Note: every value here is a machine-learned estimate of the named method's result; none was calculated or measured. Some random noise has been added.

Here the impurity-modified work of separation for Pb(001) on B-ended NbB2(0001) (aluminium diboride structure) with 0.50 ML of H trapped beneath the film (remark: not checked against measurements) is given by ML-estimated r2SCAN as 0.4 J/m².
We consider the Ir(111)-on-Ta2C(0001) (anti-CdI2 structure) interface carrying C at a coverage of 1/4 ML (remark: this method has passed no lab check, and failed one on pairs that react), for which the ML-estimated r2SCAN+rVV10 impurity-modified work of separation is 6.0 J/m2.
Note on Rh(111) on O-ended delafossite-type PdCoO2(0001) with B at 0.57 monolayer coverage between them (remark: this method has passed no lab check, and failed one on pairs that react): relaxed work of separation (cost per unit area of detaching the film, with the impurity on the more favourable face) with ML-estimated r2SCAN+rVV10 is 4.1 J/m2.
Based on ML-estimated r2SCAN, the relaxed work of separation for the Nb(110)/HfSiO4(101) (zircon structure) interface after the addition of F at 1.09 monolayer coverage (remark: not checked against measurements) is estimated at about 0.1 J/m2.
Our ML-estimated r2SCAN estimate of the relaxed separation work for the Tl(0001)/ζ-Fe2N-type W2C(101) stack with B at an areal density of 12.5 nm^-2 between the layers (remark: not checked against measurements) is about 0.7 J/m2.
At the ML-estimated r2SCAN level, the relaxed separation work for a film of Sr(001) on Ti-ended aluminium diboride-type TiB2(0001) with 2.7 atoms/nm² of O at the interface (remark: not checked against measurements) is about 1.5 J/m2.
Note on the interface between Ag(001) and PdCoO2(01-12) (delafossite structure) containing H at 3.5 atoms per nm² (remark: this method has passed no lab check, and failed one on pairs that react): work of adhesion (energy per area to part the interface into relaxed surfaces, leaving the impurity where the energy is lower) with ML-estimated r2SCAN+rVV10 is 1.5 J/m2.
Entry for the Pd(001)/Y2O3(110) (bixbyite structure) interface with O at an areal density of 7.6 nm^-2 (remark: not checked against measurements): ML-estimated r2SCAN relaxed interfacial work of separation = 0.98 J/m².
With exchange and correlation described by ML-estimated r2SCAN+rVV10, the relaxed interfacial work of separation for an overlayer of Bi(0001) on Ti-ended 211 MAX-type Ti2AlN(0001) with Cl at 4.9 atoms per nm² at the buried interface (remark: this method has passed no lab check, and failed one on pairs that react) is about 0.8 J/m².
In the ML-estimated r2SCAN+rVV10 description of the Pb(001)/B-ended NbB2(0001) (aluminium diboride structure) stack with an amount of C equivalent to 0.62 ML between the layers (remark: this method has passed no lab check, and failed one on pairs that react), the relaxed separation work is about 0.8 J/m².
Note that the ML-estimated r2SCAN+rVV10 work of separation after relaxation for the CuZn(110)/rock salt-type MgO(110) stack with S at 2.7 atoms per nm² between the layers (remark: this method failed a lab check: a work of adhesion's change between two substrates) is 1.4 J/m².
With the ML-estimated r2SCAN functional, the relaxed separation work for the interface between Au(001) and V-ended VB2(0001) (aluminium diboride structure) containing Cl at 2/3 monolayer coverage (remark: not checked against measurements) works out to about 0.23 J/m².
Using ML-estimated r2SCAN, we find that the relaxed separation energy per unit area for a film of Ti(0001) on WC-ended W2C(110) (ζ-Fe2N structure) with Mg at 2.5 atoms per nm² at the interface (remark: not checked against measurements) is about 4.5 J/m2.
The ML-estimated r2SCAN data give the relaxed work of separation (impurity left on the energetically preferred surface) for Ru(0001) deposited over 11.5 Cl atoms per square nanometre on corundum-type In2O3(0001) (remark: not checked against measurements) as 0.2 J/m2.
